Task: estimate the ML-DFT (r2SCAN) result for amorphous Sc2O3-doped MgO (4.2 mol% Sc2O3) (remark: a learned potential made the glass).
Answer: per-atom formation energy -2.77 eV per atom

Q: What does ML-DFT (r2SCAN) give for a-SiO2-La2O3-TiO2 (13.4 mol% TiO2 and 11.7 mol% La2O3, balance SiO2) (remark: a learned potential made the glass)?
A: The per-atom formation energy is -3.12 eV per atom.

Q: What does ML-DFT (r2SCAN) give for a-Si0.86Sc0.14O1.01N0.62 (remark: a learned potential made the glass)?
A: The per-atom formation energy is -2.21 eV per atom.

Task: estimate the ML-DFT (r2SCAN) result for amorphous Si60Al35Ti5 oxide (remark: a learned potential made the glass).
Answer: per-atom formation energy -2.97 eV per atom

Task: estimate the ML-DFT (r2SCAN) result for a-La2O3-SiO2 (36.1 mol% SiO2, balance La2O3) (remark: a learned potential made the glass).
Answer: per-atom formation energy -3.47 eV per atom

Q: What does ML-DFT (r2SCAN) give for a-La0.55Si0.36Y0.09O1.24N0.29 (remark: a learned potential made the glass)?
A: The per-atom formation energy is -3.06 eV per atom.

Q: What does ML-r²SCAN+D3 give for a-Si33Ge25Te22Se20 (remark: a learned potential made the glass)?
A: The per-atom formation energy is -0.02 eV per atom.

Task: estimate the ML-r²SCAN+D3 result for a-S60Sb26Ge14 (remark: a learned potential made the glass).
Answer: per-atom formation energy -0.23 eV per atom

Q: What does ML-r²SCAN+D3 give for a-Te71S14Ge10Sb5 (remark: a learned potential made the glass)?
A: The per-atom formation energy is 0.03 eV per atom.

Q: What does ML-r²SCAN+D3 give for amorphous Sb36S38Te26 (remark: a learned potential made the glass)?
A: The per-atom formation energy is -0.13 eV per atom.

Task: estimate the ML-r²SCAN+D3 result for amorphous Ge11Sb9Se45S35 (remark: a learned potential made the glass).
Answer: per-atom formation energy -0.06 eV per atom

Task: estimate the ML-DFT (r2SCAN) result for a-SiO2-Al2O3-La2O3-SrO (25.3 mol% SrO, 19.3 mol% Al2O3 and 14 mol% La2O3, balance SiO2) (remark: a learned potential made the glass).
Answer: per-atom formation energy -3.27 eV per atom

Q: What does ML-r²SCAN+D3 give for amorphous Sb24Ge22S39Se15 (remark: a learned potential made the glass)?
A: The per-atom formation energy is -0.16 eV per atom.

Task: estimate the ML-DFT (r2SCAN) result for amorphous Si35Sr34Mg31 oxynitride with 21% N (remark: a learned potential made the glass).
Answer: per-atom formation energy -2.62 eV per atom

Task: estimate the ML-DFT (r2SCAN) result for amorphous Si58Y42 oxide (remark: a learned potential made the glass).
Answer: per-atom formation energy -3.29 eV per atom

Task: estimate the ML-DFT (r2SCAN) result for a-SiO2-La2O3-Ta2O5 (27.1 mol% La2O3 and 15.7 mol% Ta2O5, balance SiO2) (remark: a learned potential made the glass).
Answer: per-atom formation energy -3.27 eV per atom

Task: estimate the ML-DFT (r2SCAN) result for amorphous Ge67Ta23Tm10 oxynitride with 21% N (remark: a learned potential made the glass).
Answer: per-atom formation energy -2.05 eV per atom

Q: What does ML-DFT (r2SCAN) give for a-Ge0.89Ta0.07Y0.04O1.42N0.4 (remark: a learned potential made the glass)?
A: The per-atom formation energy is -1.83 eV per atom.

Q: What does ML-r²SCAN+D3 give for amorphous Ge42Sb17Te41 (remark: a learned potential made the glass)?
A: The per-atom formation energy is 0.07 eV per atom.

Task: estimate the ML-DFT (r2SCAN) result for a-Y0.49Sc0.31Al0.2O1.5 (remark: a learned potential made the glass).
Answer: per-atom formation energy -3.47 eV per atom

Task: estimate the ML-DFT (r2SCAN) result for amorphous Si95Se5 oxide (remark: a learned potential made the glass).
Answer: per-atom formation energy -2.87 eV per atom

Task: estimate the ML-DFT (r2SCAN) result for amorphous Si72Y25Ti3 oxynitride with 12% N (remark: a learned potential made the glass).
Answer: per-atom formation energy -2.89 eV per atom

Q: What does ML-DFT (r2SCAN) give for a-Y2O3-SiO2-Al2O3 (30.6 mol% Y2O3 and 18.7 mol% Al2O3, balance SiO2) (remark: a learned potential made the glass)?
A: The per-atom formation energy is -3.35 eV per atom.

Task: estimate the ML-r²SCAN+D3 result for a-Se50Sb24Ge19Si7 (remark: a learned potential made the glass).
Answer: per-atom formation energy -0.15 eV per atom